{"formula": "Ba3InP3", "sg": "Pnma, No. 62", "xc": "ML-r2SCAN+rVV10", "Pugh ratio (K/G)": 1.76}
{"formula": "Mg4GeSiC2", "sg": "P-6m2, No. 187", "xc": "ML-r2SCAN", "Pugh ratio (K/G)": 1.40}
{"formula": "Zr3BiPd", "sg": "Cmcm, No. 63", "xc": "ML-r2SCAN", "Pugh ratio (K/G)": 2.97}
{"formula": "K3AgMo2O8", "sg": "P-3m1, No. 164", "xc": "ML-r2SCAN", "Pugh ratio (K/G)": 2.74}